Machine-learning estimates for known or invented materials.

- Mn4W2O9 [Cc]: ML-r2SCAN+U and HSE06 electronic permittivity 5.3